Rough figures, taken from calculations and perturbed at random

Al2O3, Sn on the Al site paired with a Al vacancy, q = -2, θ-phase by approximate r2SCAN (remark: The r2SCAN search in the smaller supercell gave a path whose top lies 0.3 eV above this path's highest saddle in that same cell) => long-range migration barrier (along [0 1 0]) 2.98 eV
fluorite CaF2, -3 state of Li substituting Ca and migrating via a Ca vacancy by approximate HSE06 (remark: The guest and the vacancy have formal charges of one sign, so they may repel, and be kept together only by the definition) => kinetic barrier to long-range diffusion (in all three dimensions) 2.02 eV
SiGe in F-43m, interstitial Ar diffusion, ordered zinc-blende, charge 0 by approximate r2SCAN => migration barrier (in all three dimensions) 1.15 eV
ZrO2 in P42/nmc, Al on Zr moving with a neighbouring V_Zr, q = -5, tetragonal by approximate r2SCAN (remark: The guest and the vacancy have formal charges of one sign, so they may repel, and be kept together only by the definition; With this defect the whole of the smaller supercell can distort from the tetragonal structure, and fall in r2SCAN by 0.8 eV; The lowest form's or the saddle's largest moves, in the smaller cell and then in HSE06, add up to over 0.8 Å, so HSE06's value is less sure) => kinetic barrier to long-range diffusion (along [0 0 1]) 2.34 eV
Mo, Ta on the Mo site paired with a Mo vacancy, bcc by approximate r2SCAN => energy barrier for diffusion (excluding formation) (in all three dimensions) 1.25 eV
Cu2O, +1 state of Li_int, cuprite by approximate HSE06 => migration barrier (in all three dimensions) 0.36 eV
SnO in P4/nmm, Zr_i, q = +2, tetragonal by approximate r2SCAN (remark: In r2SCAN a form with the displaced host atom further from the guest, or the host further rearranged, lies up to 0.6 eV below the lowest compact form; The lowest form's or the saddle's largest moves, in the smaller cell and then in HSE06, add up to over 0.8 Å, so HSE06's value is less sure) => migration barrier (within the (0 0 1) plane) 1.79 eV
Ga2O3, Ti_Ga bound to a nearest-neighbour Ga vacancy carrying total charge -2, β-phase by approximate r2SCAN => energy barrier for diffusion (excluding formation) (along [0 1 0]) 2.24 eV
SnO2 in P42/mnm, Au migration by the interstitial mechanism, rutile, charge +3 by approximate HSE06 => migration barrier (along [0 0 1]) 0.76 eV
crystalline InGaZnO4, with Ga and Zn ordered in rows, Al_i carrying total charge +3 by approximate r2SCAN (remark: r2SCAN's barrier changed by +0.46 eV from the smaller supercell to the larger, so it may not be converged in the cell's size; In r2SCAN a form with the displaced host atom further from the guest, or the host further rearranged, lies up to 0.2 eV below the lowest compact form) => hopping barrier for long-range diffusion (along [0 1 0]) 1.23 eV
BN in P63/mmc, migration of interstitial Au, hexagonal, charge +1 by approximate r2SCAN => migration barrier (within the (0 0 1) plane) 0.54 eV
WSe2 in P63/mmc, Fe interstitial in the +1 charge state, bulk 2H, unpaired electrons: 3 by approximate r2SCAN => energy barrier for diffusion (excluding formation) (within the (0 0 1) plane) 0.42 eV